Properties predicted by machine learning for materials that may not exist:

Task: estimate the ML-r²SCAN result for Ca6Si3Ni2B3 [P-6m2].
Answer: E 94 GPa

Task: estimate the ML-r2SCAN+rVV10 result for InGeS3 [P-31m].
Answer: phonon free energy Fph(200 K) 19 meV per atom

Q: What does ML-r²SCAN give for Zr9Co7Al14 intermetallic [Fm-3m]?
A: The largest frequency gap in the phonon band structure is 15 cm-1.

Q: What does ML-r²SCAN give for PtIr2 [Immm]?
A: The DOS at the Fermi level is 1.1 per eV per atom.

Task: estimate the ML-HSE result for a Sb substitutional on Se (Sb_Se) in Cd4Te3Se [P-43m] (remark: further charges may be stable).
Answer: E_CBM - E(0/−) 0.9 eV

Q: What does ML-r2SCAN+rVV10 give for YZr3NbGaTe9 [P321]?
A: The lateral contraction ratio ν is 0.23.

Q: What does ML-r²SCAN give for ZrAgAl intermetallic [I4/mmm]?
A: The predicted band-gap energy (incl. SOC) is 0.0 eV.

Q: What does ML-r2SCAN with spin–orbit coupling give for Ca(AsF6)F [P-1]?
A: The r2SCAN+SOC band gap is 5.5 eV.